Values estimated by a neural network for possibly hypothetical materials

Within ML-r2SCAN+rVV10, the B-terminated ScB$_{2}$(11$\bar{2}$1) (aluminium diboride type)–Cd(0001) interface (remark: this method failed a lab check) is found to have a separation work of 1.8 J m⁻².
the B-terminated TiB$_{2}$(0001) (aluminium diboride type)–Hf(0001) interface was studied in ML-r2SCAN+rVV10 (remark: this method failed a lab check), where its separation work equals 6.4 J m⁻².
Within ML-r2SCAN+rVV10, CuZn(110) on KCl(110) (rock salt structure) (remark: this method failed a lab check) is found to have a separation work of 0.4 J m⁻².
Within ML-r2SCAN+rVV10, the Ta-terminated TaN(10$\bar{1}$2) (tungsten carbide structure)–Cd(0001) interface (remark: this method failed a lab check) is found to have a separation work of 2.5 J m⁻².
Within ML-r2SCAN+rVV10, the Mo-terminated MoC(0001) (tungsten carbide type)–Al(111) interface (remark: this method failed a lab check) is found to have a separation work of 3.9 J m⁻².
Within ML-r2SCAN+rVV10, V(110) on VN(110) (rock salt structure) (remark: this method failed a lab check) is found to have a separation work of 5.2 J m⁻².
the LiYF$_{4}$(112) (scheelite type)–Al$_{3}$Sc(111) interface was studied in ML-r2SCAN+rVV10 (remark: this method failed a lab check), where its separation work equals 0.5 J m⁻².
Within ML-r2SCAN+rVV10, the TiC(001) (rock salt type)–Ni(111) interface (remark: this method failed a lab check) is found to have a separation work of 3.4 J m⁻².
the OsO$_{2}$(101) (rutile type)–Cr(110) interface was studied in ML-r2SCAN+rVV10 (remark: this method failed a lab check), where its separation work equals 4.1 J m⁻².
the NiGe(210) (MnP type)–CoAl(110) interface was studied in ML-r2SCAN+rVV10 (remark: this method failed a lab check), where its separation work equals 2.8 J m⁻².
the TaSi$_{2}$(0001) (C40 type)–Pd(111) interface was studied in ML-r2SCAN+rVV10 (remark: this method failed a lab check), where its separation work equals 4.9 J m⁻².
Within ML-r2SCAN+rVV10, the NiSi(210) (MnP type)–Al(111) interface (remark: this method failed a lab check) is found to have a separation work of 2.4 J m⁻².